Machine-learning estimates, not calculations

{"compound": "cubic Pt (110)/tetragonal CuGaSe2 (101)", "method": "estimated r2SCAN+rVV10", "remark": "this method failed a lab check: work of separation", "interfacial work of separation [J/m^2]": 2.05}
{"compound": "orthorhombic TiGe2 (111)/rhombohedral Bi (0001)", "method": "estimated r2SCAN+rVV10", "interfacial work of separation [J/m^2]": 0.65}
{"compound": "Pm-3m YPt3(110) on Pm-3m SrHg(100)", "method": "estimated r2SCAN+rVV10", "interfacial work of separation [J/m^2]": 3.39}
{"compound": "tetragonal FePd (101)/orthorhombic ZrSi2 (001)", "method": "estimated r2SCAN+rVV10", "interfacial work of separation [J/m^2]": 3.12}
{"compound": "cubic NbC (100)/tetragonal YB4 (001)", "method": "estimated r2SCAN+rVV10", "interfacial work of separation [J/m^2]": 2.3}
{"compound": "hexagonal Sr (10-10)/hexagonal Hf (0001)", "method": "estimated r2SCAN+rVV10", "interfacial work of separation [J/m^2]": 1.75}
{"compound": "cubic Fe (100)/cubic GdSb (100)", "method": "estimated r2SCAN+rVV10", "interfacial work of separation [J/m^2]": 2.57}
{"compound": "I-4 ZnGa2Te4(100) on I-42d MgSiAs2(101)", "method": "estimated r2SCAN+rVV10", "interfacial work of separation [J/m^2]": 0.54}
{"compound": "Pnma Ca2Si(100) on Pm-3m BaSnO3(100)", "method": "estimated r2SCAN+rVV10", "interfacial work of separation [J/m^2]": 2.63}
{"compound": "cubic Ti3InN (100)/cubic SrMg (111)", "method": "estimated r2SCAN+rVV10", "interfacial work of separation [J/m^2]": 1.85}
{"compound": "tetragonal PaAs2 (001)/cubic KI (110)", "method": "estimated r2SCAN+rVV10", "remark": "this method failed a lab check: work of separation", "interfacial work of separation [J/m^2]": 0.3}
{"compound": "tetragonal Dy2O2Te (101)/tetragonal GeO2 (110)", "method": "estimated r2SCAN+rVV10", "interfacial work of separation [J/m^2]": 1.27}
{"compound": "I4/mmm Ba2ZnN2(001) on Pnma YF3(010)", "method": "estimated r2SCAN+rVV10", "interfacial work of separation [J/m^2]": 0.54}
{"compound": "monoclinic NbSe3 (001)/cubic LiI (110)", "method": "estimated r2SCAN+rVV10", "remark": "this method failed a lab check: work of separation", "interfacial work of separation [J/m^2]": 0.28}
{"compound": "R-3m PtCoO2(0001) on R-3m PdCoO2(01-15)", "method": "estimated r2SCAN+rVV10", "interfacial work of separation [J/m^2]": 3.59}
{"compound": "hexagonal MoP (10-10)/orthorhombic Ru5Si3 (010)", "method": "estimated r2SCAN+rVV10", "interfacial work of separation [J/m^2]": 3.39}